ML-r²SCAN+D4 gives a GaAsO$_{4}$(100) slab (P2$_{1}$/m) an ionization energy of 8.73 eV.
ML-r2SCAN meta-GGA predicts that a Zr$_{3}$N$_{4}$(100) slab (Fd$\bar{3}$m) has an ionization energy of 4.59 eV.
ML-r2SCAN meta-GGA predicts that the (102) surface of MgTl2GeP4 (I-42m) has an ionization energy of 5.32 eV.
ML-r2SCAN meta-GGA predicts that a C$_{16}$H$_{20}$N$_{2}$O$_{6}$(010) slab (P$\bar{1}$) has an ionization energy of 5.50 eV.
ML-r2SCAN meta-GGA predicts that a Cu$_{2}$CdGeS$_{4}$(001) slab (P$\bar{4}$2m) has an ionization energy of 5.07 eV.
ML-r2SCAN meta-GGA predicts that the (010) surface of NiGaF5 (C2/c) has an ionization energy of 8.09 eV.
ML-r²SCAN+rVV10 predicts that a Mg$_{2}$TiSnSb$_{4}$O$_{16}$(001) slab (Pm) has an ionization energy of 7.62 eV.
ML-r²SCAN+U gives a CrSbO$_{4}$(111) slab (Cmmm) an ionization energy of 6.28 eV.
ML-r2SCAN meta-GGA gives an YV$_{6}$S$_{8}$(110) slab (P2/m) an ionization energy of 4.55 eV.
ML-r2SCAN meta-GGA gives a Na$_{3}$PdF$_{5}$(10$\bar{1}$0) slab (P6$_{3}$mc) an ionization energy of 5.32 eV.
ML-r2SCAN meta-GGA gives a TiP$_{2}$O$_{7}$(100) slab (P2$_{1}$) an ionization energy of 9.19 eV.
ML-rev-vdW-DF2 predicts that a ThSe$_{5}$(001) slab (Pmma) has an ionization energy of 5.64 eV.
ML-r2SCAN meta-GGA gives an Y$_{2}$Cu(SeO$_{3}$)$_{4}$(100) slab (P2$_{1}$/c) an ionization energy of 6.74 eV.
ML-r²SCAN+rVV10 gives a K$_{4}$Ba(ThN$_{2}$)$_{3}$(211) slab (Im$\bar{3}$m) an ionization energy of 1.77 eV.
ML-r²SCAN+rVV10 gives a Mg$_{2}$GaGeSiAs$_{5}$(101) slab (C222$_{1}$) an ionization energy of 5.24 eV.
ML-r²SCAN+U predicts that a Li$_{2}$Ni$_{3}$AlO$_{6}$(010) slab (C2) has an ionization energy of 5.01 eV.
ML-r2SCAN meta-GGA gives a KCu$_{4}$AsS$_{4}$(110) slab (P2$_{1}$) an ionization energy of 4.37 eV.
ML-r²SCAN+rVV10 gives a Sr$_{2}$LaAlGe$_{2}$O$_{9}$(100) slab (C2/c) an ionization energy of 6.02 eV.
ML-r²SCAN+rVV10 predicts that the (001) surface of BaB3F11 (Amm2) has an ionization energy of 10.27 eV.
ML-r2SCAN meta-GGA gives a K$_{2}$LiInCl$_{6}$(111) slab (Fm$\bar{3}$m) an ionization energy of 6.88 eV.
ML-r2SCAN meta-GGA gives a CaLaAgSeS$_{2}$(130) slab (Imm2) an ionization energy of 4.81 eV.
ML-r2SCAN meta-GGA predicts that a BeGaAlGeP$_{4}$(101) slab (P2$_{1}$) has an ionization energy of 5.56 eV.
ML-r²SCAN+rVV10 predicts that the (112) surface of KNa2Tl3Cl6 (C2/m) has an ionization energy of 5.92 eV.
ML-r2SCAN meta-GGA gives a SrSn(BO$_{3}$)$_{2}$(11$\bar{2}$0) slab (R$\bar{3}$) an ionization energy of 6.53 eV.